Neural-network predictions for real and hypothetical materials

According to ML-r2SCAN+rVV10 with HSE06 band edges, Pm-3m ScAl3(110) on Fm-3m Rb2PtCl6(111) (remark: this method failed a lab check) has an electron injection barrier of 0.53 eV.

According to ML-r2SCAN+rVV10 with HSE06 band edges, P-3m1 La2O2Se(01-11) with a Fm-3m Al(110) overlayer (remark: this method failed a lab check) has an electron injection barrier of 0.84 eV.

At the ML-r2SCAN+rVV10 with HSE06 band edges level, Fd-3m MgAl2O4(111) with a Fm-3m Au(111) overlayer, fit 3 (remark: this method failed a lab check) shows an electron injection barrier of 4.53 eV.

According to ML-r2SCAN+rVV10 with HSE06 band edges, R3m InGaZnO4(11-20) with a P63/mmc Lu(10-10) overlayer (remark: this method failed a lab check) has an electron injection barrier of -0.16 eV.

At the ML-r2SCAN+rVV10 with HSE06 band edges level, P21/c SrNb2O6(101) with a Fm-3m Au(110) overlayer (remark: this method failed a lab check) shows an electron injection barrier of 0.91 eV.

According to ML-r2SCAN+rVV10 with HSE06 band edges, I41/amd ThCl4(001) with a Cmc21 WP2(010) overlayer (remark: this method failed a lab check) has an electron injection barrier of 1.94 eV.

At the ML-r2SCAN+rVV10 with HSE06 band edges level, Fm-3m HoN(100) with a R-3c Ni3C(01-12) overlayer (remark: this method failed a lab check; 4f levels left out) shows an electron injection barrier of -0.01 eV.

At the ML-r2SCAN+rVV10 with HSE06 band edges level, Fm-3m MgS(100) with a Pm-3m TiRu(100) overlayer (remark: this method failed a lab check) shows an electron injection barrier of 0.83 eV.

According to ML-r2SCAN+rVV10 with HSE06 band edges, Fm-3m RbBr(100) with a Fm-3m Ag(111) overlayer (remark: this method failed a lab check) has an electron injection barrier of 2.13 eV.

At the ML-r2SCAN+rVV10 with HSE06 band edges level, P63/mmc MoSe2(0001) with a Fm-3m TbTe(100) overlayer (remark: this method failed a lab check; 4f levels left out) shows an electron injection barrier of 0.38 eV.

At the ML-r2SCAN+rVV10 with HSE06 band edges level, P-6m2 WC(11-20) on P-6m2 InSe(0001) (remark: this method failed a lab check) shows an electron injection barrier of 0.24 eV.

According to ML-r2SCAN+rVV10 with HSE06 band edges, P21/c HfO2(10-1) with a P-3m1 ZrTe2(0001) overlayer (remark: this method failed a lab check) has an electron injection barrier of 3.43 eV.

At the ML-r2SCAN+rVV10 with HSE06 band edges level, Fm-3m PbSe(111) with a P63/mmc PtSb(10-10) overlayer (remark: this method failed a lab check) shows an electron injection barrier of 0.30 eV.

According to ML-r2SCAN+rVV10 with HSE06 band edges, C2/m Sr2Ru3O10(110) on F-43m ZnS(111)A (remark: this method failed a lab check) has an electron injection barrier of 2.63 eV.

According to ML-r2SCAN+rVV10 with HSE06 band edges, Pna21 ZnSiN2(010) with a P63/mmc Zr2InN(10-10) overlayer (remark: this method failed a lab check) has an electron injection barrier of 2.11 eV.

According to ML-r2SCAN+rVV10 with HSE06 band edges, F-43m BAs(110) with an I4/mcm CoSn2(101) overlayer (remark: this method failed a lab check) has an electron injection barrier of 1.40 eV.

According to ML-r2SCAN+rVV10 with HSE06 band edges, P63/mmc Cr2AlC(0001) on C2/m GaTe(20-1) (remark: this method failed a lab check) has an electron injection barrier of 1.09 eV.

At the ML-r2SCAN+rVV10 with HSE06 band edges level, C2/c Al2Ge2O7(11-1) with a Fm-3m NdTe(100) overlayer (remark: this method failed a lab check; 4f levels left out) shows an electron injection barrier of 0.69 eV.

At the ML-r2SCAN+rVV10 with HSE06 band edges level, Cmc21 Si2N2O(110) with a Pmmn Cu3Al(100) overlayer (remark: this method failed a lab check) shows an electron injection barrier of 3.96 eV.

At the ML-r2SCAN+rVV10 with HSE06 band edges level, P63mc AlN(0001)B with a Fm-3m TiC(100) overlayer, fit 3 (remark: this method failed a lab check) shows an electron injection barrier of 2.88 eV.

According to ML-r2SCAN+rVV10 with HSE06 band edges, Cmcm InBr(110) with a P-6m2 WN(0001) overlayer (remark: this method failed a lab check) has an electron injection barrier of 0.73 eV.

At the ML-r2SCAN+rVV10 with HSE06 band edges level, Fddd Sc2Te3(001) with a Fm-3m Ag(111) overlayer (remark: this method failed a lab check) shows an electron injection barrier of 0.14 eV.

At the ML-r2SCAN+rVV10 with HSE06 band edges level, I41/amd ScVO4(101) with a R-3m Sb(0001) overlayer, fit 2 (remark: this method failed a lab check) shows an electron injection barrier of 1.07 eV.

At the ML-r2SCAN+rVV10 with HSE06 band edges level, Aea2 Si2CN4(100) with a P63/mmc Pt2Si3(0001) overlayer (remark: this method failed a lab check) shows an electron injection barrier of 3.20 eV.

At the ML-r2SCAN+rVV10 with HSE06 band edges level, P21/c Ag2SiS3(001) with a Cmcm VB(111) overlayer (remark: this method failed a lab check) shows an electron injection barrier of 1.00 eV.

According to ML-r2SCAN+rVV10 with HSE06 band edges, Pnma Ir2Si(100) on Fm-3m SnF3(100) (remark: this method failed a lab check) has an electron injection barrier of 1.58 eV.

At the ML-r2SCAN+rVV10 with HSE06 band edges level, I4/mmm Ba2HfS4(001) with a P-3m1 TiSe2(0001) overlayer (remark: this method failed a lab check) shows an electron injection barrier of 1.17 eV.

According to ML-r2SCAN+rVV10 with HSE06 band edges, Pbcn MgNb2O6(010) with a P63/mmc Ta2AlC(0001) overlayer, fit 2 (remark: this method failed a lab check) has an electron injection barrier of 0.84 eV.

According to ML-r2SCAN+rVV10 with HSE06 band edges, I-4 Cu2ZnGeTe4(100) with an Im-3m Nb(110) overlayer (remark: this method failed a lab check) has an electron injection barrier of 0.30 eV.

According to ML-r2SCAN+rVV10 with HSE06 band edges, P4/mmm TiAl(110) on P-3m1 Ag2BaS2(10-11) (remark: this method failed a lab check) has an electron injection barrier of 0.06 eV.

According to ML-r2SCAN+rVV10 with HSE06 band edges, I41/a ZrGeO4(112) with a P63/mcm Zr5Al3C(10-11) overlayer (remark: this method failed a lab check) has an electron injection barrier of 1.33 eV.

According to ML-r2SCAN+rVV10 with HSE06 band edges, P-6m2 WC(10-10) on I-42m Cu2CdGeSe4(001) (remark: this method failed a lab check) has an electron injection barrier of 0.42 eV.